README: all listed values are machine-learned estimates of what the stated method would give and should not be cited as calculations or measurements. Some random noise has been added.

In ML-predicted HSE06, the pairing energy (isolated neutral defects minus neutral pair, positive if bound) associated with the first-neighbour pair formed by Mn substituting for Si and a single vanadium atom replacing Si in silicon is 2.8 eV.
The ML-predicted HSE06 functional places the pair dissociation energy (energy needed to split the neutral pair into isolated neutral defects) for Ga on a host lattice site immediately neighbouring a single C interstitial in Ge at about 1.0 eV.
At the ML-predicted HSE06 level, the binding energy for a single Sr atom replacing Ge adjacent to substitutional Cd in germanium (remark: all defects neutral) is about 1.5 eV.
Turning to a complex of one vacancy and two B on adjoining lattice sites in germanium with an interstitial C atom attached (remark: all defects neutral), the ML-predicted HSE06 stepwise interstitial binding energy amounts to 4.49 eV.
Question: For the nearest-neighbour configuration of one S atom in place of a host Ge atom and Sn occupying one Ge site in germanium, what is the pair dissociation energy (energy needed to split the neutral pair into isolated neutral defects) in ML-predicted HSE06? Answer: 0.5 eV.
The table lists the ML-predicted HSE06 total neutral-cluster binding energy for the dopant-decorated vacancy Al3SeV in germanium as 3.67 eV.
When germanium containing the Zr_i defect attached to the vacancy-centred In4V cluster (remark: all defects neutral) is treated with ML-predicted HSE06, the interstitial-to-cluster binding energy is 1.3 eV.
The short answer is that the ML-predicted HSE06 total vacancy-dopant binding energy for a vacancy whose nearest neighbours include three Ge and one Se in Si (remark: all defects neutral) is about 3.9 eV.
ML-predicted HSE06 | Na at an interstitial site with substitutional Al on the Ge site as its nearest neighbour in SiGe, ordered as zinc blende (the real alloy is random) (remark: all defects neutral) | defect-pair binding energy | 1.62 eV
Estimated neutral binding energy (referenced to the two isolated neutral defects, positive if pairing is favoured) for substitutional Ti with substitutional P on the Ge site as its nearest neighbour in Ge (Fd-3m) (ML-predicted HSE06): 1.40 eV.
The table lists the ML-predicted HSE06 pair binding energy (energy of the isolated neutral defects minus that of the neutral pair) for a defect pair in silicon with one Y atom in place of a host Si atom next to an extra Al atom between lattice sites as 2.4 eV.
The ML-predicted HSE06 prediction for the incremental interstitial binding energy of germanium containing an interstitial N atom attached to a dopant-vacancy complex of composition BV (remark: all defects neutral) is about 3.5 eV.
If you need the binding energy (separated minus paired, all defects neutral) for the first-neighbour pair formed by the S interstitial and the Ag-on-Si substitution in SiGe, ordered as zinc blende (the real alloy is random), ML-predicted HSE06 gives about 1.1 eV.
System: Cu on a host lattice site and Cr occupying one Ge site side by side in germanium; functional: ML-predicted HSE06; pair dissociation energy (energy needed to split the neutral pair into isolated neutral defects): about 0.4 eV.
The short answer is that the ML-predicted HSE06 interstitial trapping energy for the complex formed when the C interstitial joins a complex of one vacancy and two C on adjoining lattice sites in silicon (remark: all defects neutral) is 3.3 eV.
[ML-predicted HSE06] The pairwise binding energy for the first-neighbour pair formed by the Ag_Si substitutional defect and a substitutional Bi atom in Si (Fd-3m) (remark: all defects neutral) is 1.5 eV.
This section concerns an extra H atom between lattice sites attached to a vacancy whose nearest neighbours include three Se in Si, whose trap binding energy (last interstitial only, all species neutral, positive if trapped) in ML-predicted HSE06 is 3.02 eV.
In the case of interstitial Ta added to a vacant site bordered by two As in substitutional positions in Ge, the trapping energy (energy released when the neutral cluster binds one more neutral interstitial) from ML-predicted HSE06 is 2.6 eV.
